Surrogate-model predictions

Calculations on one Co atom in an interstitial position next to Ba at a site normally held by B in h-BN in P63/mmc with surrogate HSE06 yield a fixed-charge binding energy (q = 0) of 2.1 eV.

Calculations on the Mg_Ti-Sc_Ti pair in rutile TiO2 in P42/mnm with ML-HSE06 yield a pair binding energy at total charge 0 of 0.43 eV.

Calculations on a vacancy on the O sublattice next to a single P atom replacing O in α-quartz SiO2 with surrogate HSE06 yield a binding energy of the complex formed via P_O(0) + v_O(0) → P_O–v_O(0) of 1.14 eV.

Calculations on a missing O atom next to a Li interstitial in wurtzite ZnO with ML-predicted HSE06 yield a binding energy of the pair in charge state +3 of -0.88 eV.

Calculations on the Y_Ga-Zn_Ga pair in zinc-blende GaAs in F-43m with surrogate HSE06 yield a Fermi-level-dependent binding energy at mid-gap of 0.03 eV.

Calculations on a nearest-neighbor pair of niobium at a hafnium site and substitutional indium on the hafnium sublattice in monoclinic HfO2 in P21/c with ML-estimated HSE06 yield a stabilization energy of the pair in In_Hf(-1) + Nb_Hf(-1) → In_Hf–Nb_Hf(-2) of -0.16 eV.

With ML-estimated HSE06, we obtain for the Hf_Al-Sb_Al complex in θ-Al2O3 in C2/m a binding energy for Hf_Al(-1) + Sb_Al(-1) → Hf_Al–Sb_Al(-2) of 1.07 eV.

Calculations on Ca on Zr's site next to Sc on Hf's site in HfZrO4 in Pc (an ordered alloy) with ML-estimated HSE06 yield a binding energy of the pair in charge state -1 of 0.46 eV.

With ML-HSE06, we obtain for one F atom in place of a host N atom immediately neighbouring one Be atom in an interstitial position in wurtzite GaN in P63mc an association energy for F_N(0) + Be_i(+2) → F_N–Be_i(+2) of 0.7 eV.

With surrogate HSE06, we obtain for Li replacing a Si atom next to an extra, interstitial Cu atom in diamond cubic Si in Fd-3m an energy lowering upon pairing, Li_Si(-1) + Cu_i(+1) → Li_Si–Cu_i(0) of 1.21 eV.

With ML-estimated HSE06, we obtain for a complex of La replacing an In atom and a Fe atom at an interstitial site in crystalline InGaZnO4, with Ga and Zn ordered in rows a binding energy (positive if they attract) (La_In(0) + Fe_i(+3) → La_In–Fe_i(+3)) of 0.2 eV.

With ML-HSE06, we obtain for Al on Ga's site next to As on Ga's site in zinc-blende GaSb in F-43m a complex binding energy, Al_Ga(0) + As_Ga(+1) → Al_Ga–As_Ga(+1) of 0.05 eV.

Calculations on a complex of Ta at an Y site and a F_i interstitial in cubic Y2O3 with ML-HSE06 yield a binding energy for all-neutral constituents of 4.15 eV.

Calculations on the Mg_Zr-V_O pair in ZrSiO4 in I41/amd with ML-HSE06 yield a stabilization energy of the pair in Mg_Zr(-2) + v_O(+2) → Mg_Zr–v_O(0) of 1.92 eV.

Calculations on the nearest-neighbour configuration of Cu at an interstitial site and W occupying one In site in CuAu-I ordered InGaAs2 (an ordered alloy) with surrogate HSE06 yield a binding energy (positive if they attract) (between neutral defects) of 0.03 eV.

With ML-predicted HSE06, we obtain for the Fe_Al-Mn_i pair in w-AlN an association energy for Fe_Al(0) + Mn_i(0) → Fe_Al–Mn_i(0) of 1.44 eV.

Calculations on Mo substituting for In beside Ag replacing an In atom in bixbyite In2O3 with ML-predicted HSE06 yield a binding energy with the Fermi level at the conduction band's bottom of 1.48 eV.

With ML-predicted HSE06, we obtain for a complex of a Na_Cu substitution and a H interstitial in cuprite (Cu2O) an energy lowering upon pairing, Na_Cu(0) + H_i(0) → Na_Cu–H_i(0) of 0.19 eV.

Calculations on Nb on W's site next to interstitial W in 2H-WSe2 with ML-estimated HSE06 yield a Fermi-level-dependent binding energy at mid-gap of 1.11 eV.

With ML-estimated HSE06, we obtain for the nearest-neighbour configuration of one Ag atom in place of a host Si atom and C at an interstitial site in SiGe, ordered as zinc blende (the real alloy is random) a binding energy in the neutral charge state of 0.91 eV.

With surrogate HSE06, we obtain for the F_i defect directly beside a single Fe interstitial in zinc-blende GaP in F-43m a fixed-charge binding energy for F_i(-1) + Fe_i(+1) → F_i–Fe_i(0) of 0.72 eV.

Calculations on the 1NN complex of one N atom in an interstitial position with Sc substituting for Si in 4H-SiC with ML-predicted HSE06 yield a binding energy (positive if they attract) (between neutral defects) of 1.69 eV.

Calculations on the Sc_Zn substitutional defect adjacent to the Zn_Se substitutional defect in zinc-blende ZnSe in F-43m with surrogate HSE06 yield a binding energy for Sc_Zn(+1) + Zn_Se(-1) + e⁻ → Sc_Zn–Zn_Se(-1) of 0.95 eV.

Calculations on an interstitial Li atom next to Fe at a site normally held by Si in beta-Si3N4 with estimated HSE06 yield a binding energy (positive if they attract) (Fermi level at mid-gap) of 0.95 eV.